Values estimated by a neural network for materials that may not exist (not simulated directly).

rhombohedral In₆WO₁₂ (R3̄), Sn_In center, Δμ at the growth limit of lowest defect ΔHf by ML-r2SCAN with HSE06 band edges (remark: further charges may be stable) => formation energy with Fermi level in mid gap -1.1 eV
monoclinic MgZn₇Se₈ (Cm), Hᵢ center, Δμ at the growth limit of lowest defect ΔHf by ML-r2SCAN with HSE06 band edges (remark: further charges may be stable) => formation energy with Fermi level in mid gap 2.0 eV
orthorhombic HgZn₃Te₄ (Pmn2₁), Ag_Zn center by an ML model of the study of a defect (r2SCAN+rVV10, against HSE06's band edges) (remark: further charges may be stable) => defect's formation energy in mid-gap, under the growth that favours it 0.0 eV
ZnAlMoS4 (Imm2), As on S's site by an ML model of the study of a defect (r2SCAN+rVV10, against HSE06's band edges) (remark: further charges may be stable) => defect's formation energy in mid-gap, under the growth that favours it 0.9 eV
monoclinic Sc₂O₃ (scandium oxide) (P2₁/c), Hᵢ center, Δμ at the growth limit of lowest defect ΔHf by ML-r2SCAN with HSE06 band edges (remark: further charges may be stable) => formation energy with Fermi level in mid gap 1.1 eV
triclinic CaGa₂Ge₂O₈ (P1̄), Y_Ca center, Δμ at the growth limit of lowest defect ΔHf by ML-r2SCAN with HSE06 band edges (remark: further charges may be stable) => formation energy with Fermi level in mid gap -0.6 eV
tetragonal AgCuAl₂Te₄ (I4̄), Fe_Al center, Δμ at the growth limit of lowest defect ΔHf by ML-r2SCAN+rVV10 with HSE06 band edges (remark: further charges may be stable) => formation energy with Fermi level in mid gap 0.1 eV
GaAl4P5 (Imm2), Zn on Ga's site, in the growth that favours it most by ML-r2SCAN with HSE06 band edges (remark: further charges may be stable) => formation energy with Fermi level in mid gap 0.2 eV
Bi2Ge3O9 (P63/m), C on O's site, in the growth that favours it most by ML-r2SCAN with HSE06 band edges (remark: further charges may be stable) => formation energy with Fermi level in mid gap 5.0 eV
tetragonal MgHgCd₂Se₄ (I4̄2m), Cd_Hg center, Δμ at the growth limit of lowest defect ΔHf by ML-r2SCAN+rVV10 with HSE06 band edges (remark: further charges may be stable) => formation energy with Fermi level in mid gap -0.1 eV
CaAg2ZrF8 (Pmmm), interstitial F, in the growth that favours it most by ML-r2SCAN with HSE06 band edges (remark: further charges may be stable) => formation energy with Fermi level in mid gap -0.3 eV
trigonal SnS₂ (tin disulfide) (P3̄m1), Ga_Sn center, Δμ at the growth limit of lowest defect ΔHf by ML-r2SCAN+rVV10 with HSE06 band edges (remark: further charges may be stable) => formation energy with Fermi level in mid gap 1.1 eV
SrSiP2 (P21/c), interstitial P, in the growth that favours it most by ML-r2SCAN with HSE06 band edges (remark: further charges may be stable) => formation energy with Fermi level in mid gap 1.4 eV
cubic KCu₃S₂ (Fd3̄m), S_Cu center, Δμ at the growth limit of lowest defect ΔHf by ML-r2SCAN+rVV10 with HSE06 band edges (remark: further charges may be stable) => formation energy with Fermi level in mid gap 1.8 eV
ScVCo2Sb2 (Pmn21), interstitial H by an ML model of the study of a defect (r2SCAN, against HSE06's band edges) (remark: further charges may be stable) => defect's formation energy in mid-gap, under the growth that favours it 1.0 eV
Zn2Ti3O8 (P4332), N on O's site, in the growth that favours it most by ML-r2SCAN with HSE06 band edges (remark: further charges may be stable) => formation energy with Fermi level in mid gap 2.3 eV
hexagonal YO₃C₃ (P6₃/mmc), Pt_Y center, Δμ at the growth limit of lowest defect ΔHf by ML-r2SCAN with HSE06 band edges (remark: further charges may be stable) => formation energy with Fermi level in mid gap 4.2 eV
monoclinic Ba₅Ge₂N₆ (C2/c), Ni_Ge center by an ML model of the study of a defect (r2SCAN, against HSE06's band edges) (remark: further charges may be stable) => defect's formation energy in mid-gap, under the growth that favours it 1.7 eV
orthorhombic PbZrO₃ (lead zirconate) (Pbam), Liᵢ center by an ML model of the study of a defect (r2SCAN, against HSE06's band edges) (remark: further charges may be stable) => defect's formation energy in mid-gap, under the growth that favours it 0.7 eV
Na5RuO4 (C2/m), Na vacancy, in the growth that favours it most by ML-r2SCAN with HSE06 band edges (remark: further charges may be stable) => formation energy with Fermi level in mid gap 0.4 eV
Ba7Hf(BO3)6 (R-3), Y on Ba's site, in the growth that favours it most by ML-r2SCAN with HSE06 band edges (remark: further charges may be stable) => formation energy with Fermi level in mid gap -0.6 eV
orthorhombic RbBeAsO₄ (Pna2₁), F_O center, Δμ at the growth limit of lowest defect ΔHf by ML-r2SCAN with HSE06 band edges (remark: further charges may be stable) => formation energy with Fermi level in mid gap 1.2 eV
monoclinic Ba₃Al₂P₄ (C2/c), Baᵢ center, Δμ at the growth limit of lowest defect ΔHf by ML-r2SCAN with HSE06 band edges (remark: further charges may be stable) => formation energy with Fermi level in mid gap 2.5 eV
orthorhombic Ba₂Si₅N₈ (Pmn2₁), Sn_N center, Δμ at the growth limit of lowest defect ΔHf by ML-r2SCAN with HSE06 band edges (remark: further charges may be stable) => formation energy with Fermi level in mid gap 5.6 eV
tetragonal Al₂AsP (P4̄m2), Pᵢ center, Δμ at the growth limit of lowest defect ΔHf by ML-r2SCAN+rVV10 with HSE06 band edges (remark: further charges may be stable) => formation energy with Fermi level in mid gap 3.4 eV
triclinic Sc₂S₅O₁₃ (P1̄), Ni_S center by an ML model of the study of a defect (r2SCAN, against HSE06's band edges) (remark: further charges may be stable) => defect's formation energy in mid-gap, under the growth that favours it 2.0 eV
Cu3Pu2GaSe6 (C2), Sn on Pu's site, in the growth that favours it most by ML-r2SCAN with HSE06 band edges (remark: further charges may be stable) => formation energy with Fermi level in mid gap 0.4 eV
langasite-type BNGS, Hᵢ center by an ML model of the study of a defect (r2SCAN, against HSE06's band edges) (remark: further charges may be stable) => defect's formation energy in mid-gap, under the growth that favours it 0.4 eV
tetragonal NaB₃ (P4/mbm), Mg_Na center by an ML model of the study of a defect (r2SCAN, against HSE06's band edges) (remark: further charges may be stable) => defect's formation energy in mid-gap, under the growth that favours it 1.1 eV
monoclinic Cu₆Zn₃Sn₃Se₄S₈ (Cm), Lu_Cu center, Δμ at the growth limit of lowest defect ΔHf by ML-r2SCAN with HSE06 band edges (remark: further charges may be stable) => formation energy with Fermi level in mid gap 2.2 eV
orthorhombic TiO₂ (titanium dioxide) (Pbca), Fe_Ti center by an ML model of the study of a defect (r2SCAN, against HSE06's band edges) (remark: further charges may be stable) => defect's formation energy in mid-gap, under the growth that favours it 0.7 eV
triclinic Ca₂Ag₅F₁₂ (P1̄), Sc_Ca center, Δμ at the growth limit of lowest defect ΔHf by ML-r2SCAN with HSE06 band edges (remark: further charges may be stable) => formation energy with Fermi level in mid gap 0.5 eV